Crystal; Space group; Theory; Estimated energy gap [eV]
Cr-Ni-In compound CrNi2In2; P4/nmm; ML-r²SCAN; 0.00